Machine-learning estimates, not calculations

Formula	Method	Remark	Work per unit area to separate the interface into two free surfaces [J/m^2]
Hf (0001) on top of Pd₅B₂ (100)	ML-r2SCAN+rVV10	-	4.33
P42/mnm IrO2(100) on Cmcm CaTi2O4(021)	ML-r2SCAN+rVV10	-	4.99
ThRh₃ (100) on top of MgO (100)	ML-r2SCAN+rVV10	this method failed a lab check: work of separation	1.76
NbIr (100) on top of VN (100)	ML-r2SCAN+rVV10	-	3.86
V₃Ge (100) on top of BaSnF₆ (011̄2)	ML-r2SCAN+rVV10	this method failed a lab check: work of separation	1.51
P63/mcm Mn5Ge3(10-10) on F-43m TiPtGe(110)	ML-r2SCAN+rVV10	this method failed a lab check: work of separation	2.93
AlInAs₂ (100) [zincblende (110)] on top of cubic CdSe (110)	ML-r2SCAN+rVV10	-	1.36
CaCd₂Sb₂ (0001) on top of CaZn₂P₂ (0001)	ML-r2SCAN+rVV10	-	0.76
P6422 TaSi2(10-11) on Pm-3m Ni3Ge(100)	ML-r2SCAN+rVV10	-	5.46
SrCaSi (001) on top of Te₃SeO₈ (001)	ML-r2SCAN+rVV10	-	1.1
Pt₂Si (112) on top of Ca₃SnO (110)	ML-r2SCAN+rVV10	this method failed a lab check: work of separation	2.03
Pnma IrGe(011) on Pm-3m ScAl3(100)	ML-r2SCAN+rVV10	-	2.93